ML-hybrid DFT (HSE06) predicts that H2 Mg1 O2 Sr2 (space group I4/mmm) has a predicted band-gap energy of 4.48 eV.

ML-hybrid DFT (HSE06) predicts that Li1 Mg1 Nb1 O6 Ti1 (space group R3) has a predicted band-gap energy of 5.20 eV.

ML-hybrid DFT (HSE06) predicts that Ag5 Li1 (space group Cmme) has a predicted band-gap energy of 0.00 eV.

ML-hybrid DFT (HSE06) predicts that C9H13NO6 (space group P2) has a predicted band-gap energy of 5.71 eV.

ML-hybrid DFT (HSE06) gives Ag3 Cs9 I6 Sb2 (space group R-3m) a predicted band-gap energy of 2.09 eV.

ML-hybrid DFT (HSE06) predicts that Cr2 Mn1 Ni1 O6 (space group R3) has a predicted band-gap energy of 3.01 eV.

ML-hybrid DFT (HSE06) predicts that Se7 Si2 Sn2 Zn1 (space group R-3m) has a predicted band-gap energy of 0.99 eV.

ML-hybrid DFT (HSE06) gives Ba1 Be8 Mg1 N8 Sr2 (space group P4/nbm) a predicted band-gap energy of 2.94 eV.

ML-hybrid DFT (HSE06) predicts that Bi3 Cs1 Se4 (space group I422) has a predicted band-gap energy of 0.72 eV.

ML-hybrid DFT (HSE06) predicts that Bi1 P1 Se1 Sn1 (space group R3m) has a predicted band-gap energy of 0.00 eV.

ML-hybrid DFT (HSE06) gives Cl6 Er1 Na3 (space group P2_1/c) (remark: 4f levels left out) a predicted band-gap energy of 6.85 eV.

ML-hybrid DFT (HSE06) predicts that Ca2NI (space group P63/mmc) has a predicted band-gap energy of 3.25 eV.

ML-DD-r2SCANH with spin-orbit coupling predicts that O11 P1 Se1 U1 V1 (space group P-1) has a predicted band-gap energy of 4.86 eV.

ML-hybrid DFT (HSE06) predicts that Ca1 Cd2 Cs2 H10 Si2 (space group P-1) has a predicted band-gap energy of 2.86 eV.

ML-hybrid DFT (HSE06) predicts that Au1 Mg1 Zr1 (space group P6_3/mmc) has a predicted band-gap energy of 0.00 eV.

ML-hybrid DFT (HSE06) predicts that RbCuSi2 (space group Fd-3m) has a predicted band-gap energy of 0.12 eV.

ML-DD-r2SCANH with spin-orbit coupling gives GeO (space group P212121) a predicted band-gap energy of 2.07 eV.

ML-hybrid DFT (HSE06) gives Ca1 Ga4 S7 (space group Pmn2_1) a predicted band-gap energy of 3.74 eV.

an ML model of an optimally tuned hybrid with spin-orbit coupling predicts that Ba1 Cd2 In6 O12 (space group P-6) has a predicted band-gap energy of 3.21 eV.

ML-hybrid DFT (HSE06) predicts that Br6 Rb2 U1 (space group Fm-3m) has a predicted band-gap energy of 3.03 eV.

ML-hybrid DFT (HSE06) gives Cr7 N16 Pt1 (space group Cmmm) a predicted band-gap energy of 0.00 eV.

ML-HSEsol gives Cd1 O8 Pd1 S2 (space group C2/m) a predicted band-gap energy of 3.35 eV.

ML-hybrid DFT (HSE06) gives Cu2 Mg1 O4 (space group Pca2_1) a predicted band-gap energy of 1.86 eV.

ML-hybrid DFT (HSE06) gives Cl2 Cu1 F2 Tl2 (space group Cmce) a predicted band-gap energy of 2.76 eV.